Wherever a method is named below, the value is a machine-learned estimate of what it would give, not a calculation or measurement. Some random noise has been added.

With exchange and correlation described by ML-predicted r2SCAN, the segregation energy (final minus initial energy as the dopant leaves the semiconductor interior for the best interface site) for the C_Si substitutional defect placed at the Pt (fcc)-on-SiGe(110) interface (remark: an idealized interface) is -0.37 eV.
Result for one C atom in an interstitial position where Sc0.8Y0.2O1.5 meets Si(001) (remark: an idealized interface; a learned potential made the glass), ML-predicted r2SCAN level, segregation energy (minimum dopant energy over interface sites minus its energy within the semiconductor): -1.66 eV.
When a single Sb atom replacing Si at the boundary between Si(001) and a film of LaCu2 (remark: an idealized interface) is treated with ML-predicted r2SCAN, the segregation energy (negative when the best interface site is more stable than a site inside the semiconductor) is -0.8 eV.
[ML-predicted r2SCAN] The segregation energy (final minus initial energy as the dopant leaves the semiconductor interior for the best interface site) for a single Ti interstitial at the junction of Zr0.9Al0.1O1.95 and Si(001) (remark: an idealized interface; a learned potential made the glass) is -0.19 eV.
For an interstitial Al atom sitting between the ScGe (CrB type) film and the Ge(111) surface (remark: an idealized interface), we find the ML-predicted r2SCAN segregation energy (final minus initial energy as the dopant leaves the semiconductor interior for the best interface site) to be -1.83 eV.
If you need the solute segregation energy (energy with the dopant at its preferred interface site less that with it in the semiconductor) for YRh (relaxed from COD 2310893) on Si(001) with an interstitial Pt atom at the interface (remark: an idealized interface), ML-predicted r2SCAN gives -2.3 eV.
ML-predicted r2SCAN | a single Ga atom replacing Si sitting between the AuGa2 film and the SiGe(001) surface (remark: an idealized interface) | bulk-to-interface segregation energy | about -0.76 eV
Entry for one C atom in place of a host Si atom at the buried interface of Hf2Cu (relaxed from COD 1524980)-covered Si(001) (remark: an idealized interface): ML-predicted r2SCAN bulk-to-interface transfer energy (dopant energy at the best interface site minus that in the semiconductor) = -0.82 eV.
According to ML-predicted r2SCAN, the segregation energy (dopant energy at the best interface site minus that inside the semiconductor) for Na at an interstitial site placed at the TiAl (L10)-on-SiGe(110) interface (remark: an idealized interface) equals -1.7 eV.
Entry for interstitial Cr located at the Ge(001)/ErGa3 boundary (remark: an idealized interface): ML-predicted r2SCAN bulk-to-interface segregation energy = -2.4 eV.
System: S at a site normally held by Si at the Mo3Si/Si(110) interface (remark: an idealized interface); functional: ML-predicted r2SCAN; solute segregation energy (energy with the dopant at its preferred interface site less that with it in the semiconductor): about -2.1 eV.
The entry for the S_Si substitutional defect at the buried interface of Gd3Si5 (AlB2 type with ordered vacancies)-covered SiGe(001) (remark: an idealized interface) records the ML-predicted r2SCAN segregation energy (minimum dopant energy over interface sites minus its energy within the semiconductor) as -4.8 eV.
Density functional theory with ML-predicted r2SCAN puts the bulk-to-interface transfer energy (dopant energy at the best interface site minus that in the semiconductor) for P occupying one Si site at the junction of YB12 and Si(110) (remark: an idealized interface) at -1.1 eV.
Method: ML-predicted r2SCAN; property: segregation energy (negative when the best interface site is more stable than a site inside the semiconductor); structure: an extra Co atom between lattice sites sitting between the CoSi film and the SiGe(001) surface (remark: an idealized interface); value: -2.6 eV.
